Estimates, from a fitted model

# ML-estimated coefficient of thermal conductivity [W m⁻¹ K⁻¹]; ML-estimated average volume per atom [Å³]
Li<sub>0.48</sub>Na<sub>0.12</sub>Mg<sub>2</sub>As<sub>2</sub> | 1.8, 21.6
Pb<sub>2</sub>W<sub>0.2</sub>S<sub>0.8</sub>O<sub>5</sub> | 1.0, 15.73
GaNiTb (No. 216) | 12, 18.16
InMo<sub>4</sub>S<sub>8</sub> | 4.8, 18.40
Fe<sub>2</sub>Si<sub>3</sub> | 11, 12.12
Ga<sub>4</sub>Se<sub>7</sub>Zn | 2.6, 24.0
LiY<sub>0.39</sub>Dy<sub>0.61</sub>F<sub>4</sub> | 3.9, 12.02
SSiZn | 6.9, 19.73
O<sub>6</sub>S<sub>2</sub>Zr | 3.7, 14.79
Fe0.85Ni0.15Se (P4/nmm) | 2.3, 18.68
Ta0.3Cr0.7CuO2 | 2.6, 11.37
Te<sub>6</sub>Tl<sub>9</sub>Yb | 0.44, 32.3
Cr<sub>5</sub>O<sub>12</sub>Sm<sub>3</sub> | 4.6, 11.53
Be<sub>3</sub>HoRb<sub>3</sub>Sb<sub>8</sub>Sn<sub>3</sub> | 1.1, 30.5
tungsten diiodide | 1.9, 33.3
Lu<sub>0.99</sub>Sc<sub>0.01</sub>VO<sub>4</sub> | 7.4, 12.80
BrOSb | 1.5, 22.5
Nb2Co19P7Pt2 | 2.3, 11.58
CeOSbTe<sub>2</sub> | 0.73, 26.3
HfNiSb | 11, 17.40
I<sub>3</sub>KTl<sub>2</sub> | 0.34, 40.5
Zr<sub>3</sub>Ta<sub>0.3</sub>Co<sub>2.7</sub>As<sub>4</sub> (No. 220) | 3.6, 16.10
Ag<sub>2</sub>GeSrTe<sub>4</sub> | 0.52, 30.2
Cu<sub>3</sub>NbS<sub>3.94</sub>Se<sub>0.06</sub> | 3.8, 20.4